Estimates, from a fitted model

Table. ML-estimated bulk modulus [GPa].
Eu₅B₃ClO₉: 83
Mn₂NiO₂Se₂Y₂: 79
CuBiSeS₀.₁O₀.₉: 81